Approximate values from a learned model

When R3̄m RbLuO₂ (0001) with a Pm3̄m LaB₆ (111) overlayer is calculated with ML-r²SCAN+rVV10 with HSE06 band edges (remark: this method failed a lab check), the electron barrier is 4.4 eV. We ran ML-r²SCAN+rVV10 with HSE06 band edges on R3̄m KLaO₂ (101̄4) with an I4/mmm WSi₂ (101) overlayer, fit 2 (remark: this method failed a lab check) and found that its electron barrier is 2.4 eV. When P2/c ScNbO₄ (010) with a Fm3̄m TiN (100) overlayer is calculated with ML-r²SCAN+rVV10 with HSE06 band edges (remark: this method failed a lab check), the electron barrier is 0.6 eV. When R-3m Ti5Al2C3(0001) on F-43m LiZnP(110) is calculated with ML-r²SCAN+rVV10 with HSE06 band edges (remark: this method failed a lab check), the electron barrier is 0.5 eV. When Cmc2₁ Rb₂S₃ (010) with a Fm3̄m InTe (110) overlayer is calculated with ML-r²SCAN+rVV10 with HSE06 band edges (remark: this method failed a lab check), the electron barrier is 1.1 eV. We ran ML-r²SCAN+rVV10 with HSE06 band edges on Pm-3n Mo3Ga(100) on I-42d SiO2(001) (remark: this method failed a lab check) and found that its electron barrier is 3.0 eV. We ran ML-r²SCAN+rVV10 with HSE06 band edges on Pm-3m Sr3SnO(110) on P41212 TeO2(101) (remark: this method failed a lab check) and found that its electron barrier is 1.1 eV. When Fm3̄m BaO (100) with a P6₃/mmc PtSn (101̄0) overlayer, fit 2 is calculated with ML-r²SCAN+rVV10 with HSE06 band edges (remark: this method failed a lab check), the electron barrier is 1.0 eV. We ran ML-r²SCAN+rVV10 with HSE06 band edges on Pnma Sr₃GeO (010) with an Imm2 Cu₂SnTe₃ (010) overlayer, fit 3 (remark: this method failed a lab check) and found that its electron barrier is 0.8 eV. We ran ML-r²SCAN+rVV10 with HSE06 band edges on R3̄ TiNb₃O₆ (101̄1) with a Fd3̄m Ti₂C (100) overlayer (remark: this method failed a lab check) and found that its electron barrier is 0.5 eV. When R3̄m MgB₉N (0001) with a P6̄2m TaN (101̄0) overlayer is calculated with ML-r²SCAN+rVV10 with HSE06 band edges (remark: this method failed a lab check), the electron barrier is 1.0 eV. We ran ML-r²SCAN+rVV10 with HSE06 band edges on P6/mmm AlB2(10-12) on Pnma SrSnO3(010) (remark: this method failed a lab check) and found that its electron barrier is 0.1 eV.